Calculated results with some random noise added

approximate HSE06 gives the In_Hf-Ti_Hf pair in monoclinic HfO2 (P21/c) a transition level above valence band (-2/-3) of 5.29 eV. approximate HSE06 predicts that the Ga_Al-Ge_Al pair in α-Al2O3 has a thermodynamic charge transition level (+1/-1) from the valence band of 5.95 eV.